Formula, Space group, System, Theory, Remark, Result
monoclinic K2MoO4, No. 5, -, ML-DD-r2SCANH with spin-orbit coupling, -, predicted band gap 8.17 eV
cubic InP, No. 216, Se substitutional on P (Se_P), ML-HSE06, further charges may be stable, transition level above valence band (+1/0) 1.43 eV
tetragonal MgNi3Mn2, No. 141, -, "ML-r2SCAN, quasi-harmonic to first order", -, mean linear thermal expansion at 300 K by r2SCAN 12.9 10⁻⁶/K
InGa3P4, P-43m, "Cu on Ga's site, in the growth that favours it most", ML-r2SCAN with HSE06 band edges, further charges may be stable, formation energy with Fermi level in mid gap 0.79 eV
SrSnO3/NaSbO3 heterostructure grown on PbHfO3(001), -, -, an ML model of a dielectric-dependent hybrid + SOC, this method failed a lab check, electron barrier from the first layer into the second -1.52 eV
orthorhombic Ag2SiS3(100), No. 36, -, ML-r2SCAN, -, ionization potential 5.94 eV
orthorhombic Sr2BeSi, No. 38, -, ML-r2SCAN, -, plasma frequency 2.11 eV
monoclinic Ti4Ge3Si, No. 11, -, ML-r2SCAN, -, resistivity at 300 K 30.5 μΩ cm
"P4/mmm MnPt(110) on P63/mmc Ru(0001), fit 2", -, -, ML-r2SCAN+rVV10, this method failed a lab check, work of separation 4.47 J/m²
non-crystalline Hf40Ge23As31Sb6, -, -, ML-r2SCAN+rVV10, a learned potential made the glass, Young's modulus 85 GPa
monoclinic Cs4FeRuO6, No. 13, -, ML-r2SCAN+U, -, shear modulus 16.3 GPa
tetragonal Rb2KZnCl5, No. 140, -, ML-r2SCAN+rVV10, -, mean electron mass 0.48 electron masses